Estimates for ideal, clean interfaces

- Fm-3m LaBi(100) on P63/mmc Co(10-11): ML-r2SCAN+rVV10 ideal work of separation (W$_{sep}$) 2.12 J/m^2
- CrO$_{2}$(100)/hexagonal CuAlO$_{2}$(10$\bar{1}$0) interface: ML-r2SCAN+rVV10 (remark: this method failed a lab check: work of separation) ideal work of separation (W$_{sep}$) 1.26 J/m^2
- InF$_{3}$(11$\bar{2}$0)/MgTa$_{2}$O$_{6}$(100) interface: ML-r2SCAN+rVV10 ideal work of separation (W$_{sep}$) 1.79 J/m^2
- HfN(100)/LiOH(001) interface: ML-r2SCAN+rVV10 (remark: this method failed a lab check: work of separation) ideal work of separation (W$_{sep}$) 0.84 J/m^2